Machine-learning estimates, not calculations

Q: What does ML-estimated r2SCAN+rVV10 give for the nickel monoaluminide (110) [Pm-3m]/Ti2GaN(0001) [P6_3/mmc] interface?
A: The interfacial work of separation is 4.4 J m⁻².

Q: What does ML-estimated r2SCAN+rVV10 give for the HfW2(110) [Fd-3m]/copper(I) chloride (110) [F-43m] interface (remark: this method failed a lab check: work of separation)?
A: The interfacial work of separation is 2.7 J m⁻².

Task: estimate the ML-estimated r2SCAN+rVV10 result for the YGa2(0001) [P6/mmm]/Zr3O(0001) [R-3c] interface.
Answer: interfacial work of separation 3.2 J m⁻²

Q: What does ML-estimated r2SCAN+rVV10 give for Pm-3m LuPd(100) on I-42m V3S(110)?
A: The interfacial work of separation is 2.86 J m⁻².

Task: estimate the ML-estimated r2SCAN+rVV10 result for the indium bismuthide (001) [P4/nmm]/molybdenum digermanide (101) [Pnma] interface.
Answer: interfacial work of separation 1.33 J m⁻²

Q: What does ML-estimated r2SCAN+rVV10 give for the barium tungstate (112) [I4_1/a]/dicalcium stannide (001) [Pnma] interface?
A: The interfacial work of separation is 1.08 J m⁻².

Task: estimate the ML-estimated r2SCAN+rVV10 result for P42/mmc PtS(110) on I41/amd YVO4(110).
Answer: interfacial work of separation 0.68 J m⁻²

Task: estimate the ML-estimated r2SCAN+rVV10 result for the LaZn5(0001) [P6/mmm]/rubidium bromide (110) [Fm-3m] interface (remark: this method failed a lab check: work of separation).
Answer: interfacial work of separation 0.48 J m⁻²

Q: What does ML-estimated r2SCAN+rVV10 give for the pentaniobium trisilicide (101) [I4/mcm]/tantalum(V) nitride (001) [Cmcm] interface (remark: this method failed a lab check: work of separation)?
A: The interfacial work of separation is 3.35 J m⁻².

Q: What does ML-estimated r2SCAN+rVV10 give for the LiPd(0001) [P-6m2]/LaPt2(110) [Fd-3m] interface?
A: The interfacial work of separation is 2.65 J m⁻².

Task: estimate the ML-estimated r2SCAN+rVV10 result for the scandium monogermanide (111) [Cmcm]/Zr2Ni(211) [I4/mcm] interface.
Answer: interfacial work of separation 2.91 J m⁻²

Q: What does ML-estimated r2SCAN+rVV10 give for the tetrapalladium sulfide (001) [P-42_1c]/iron platinum (001) [P4/mmm] interface?
A: The interfacial work of separation is 4.09 J m⁻².

Q: What does ML-estimated r2SCAN+rVV10 give for the iron(100) [Im-3m]/thorium monotelluride (110) [Pm-3m] interface?
A: The interfacial work of separation is 2.89 J m⁻².

Task: estimate the ML-estimated r2SCAN+rVV10 result for the palladium(110) [Fm-3m]/CuMnAs(001) [P4/nmm] interface.
Answer: interfacial work of separation 3.93 J m⁻²

Q: What does ML-estimated r2SCAN+rVV10 give for the manganese aluminum (001) [P4/mmm]/ditantalum nitride (11-2-1) [P-31m] interface?
A: The interfacial work of separation is 4.17 J m⁻².

Task: estimate the ML-estimated r2SCAN+rVV10 result for the barium zirconate (100) [Pm-3m]/gallium phosphide (110) [F-43m] interface.
Answer: interfacial work of separation 0.72 J m⁻²